crystal, method, unrelaxed work of adhesion [J m-2]
rhodium ditelluride contact to monolayer zirconium diselenide, ML-r2SCAN+rVV10, 0.30
nickel(111) contact to monolayer tungsten diselenide, ML-r2SCAN+rVV10, 1.07
ruthenium(10-11) contact to monolayer tin monosulfide, ML-r2SCAN+rVV10, 3.18
monolayer SnS on RhTe2, ML-r2SCAN+rVV10, 0.40
nickel monoaluminide (110) contact to monolayer lead iodide, ML-r2SCAN+rVV10, 0.23
purple plague (111) contact to monolayer MoSSe (Se side down), ML-r2SCAN+rVV10, 0.58
molybdenum(110) contact to monolayer antimonene, ML-r2SCAN+rVV10, 1.81
titanium diselenide contact to monolayer tungsten disulfide, ML-r2SCAN+rVV10, 0.28
monolayer Bi2Te3 on ZrTe2, ML-r2SCAN+rVV10, 0.25
cobalt(0001) contact to monolayer gallium telluride, ML-r2SCAN+rVV10, 0.98
nickel disilicide (111) contact to monolayer MoSi2N4, ML-r2SCAN+rVV10, 0.31
nickel ditelluride contact to monolayer gallium(II) sulfide, ML-r2SCAN+rVV10, 0.24